Estimated by a model fitted to DFT

A15 Nb3Au(100) deposited on tetragonal Nb5Te4(110) by estimated r2SCAN+rVV10 -> W_sep 1.9 J/m²
rhombohedral NaBiO3(0001) deposited on cubic ZnAl2O4(111) by estimated r2SCAN+rVV10 -> W_sep 2.1 J/m²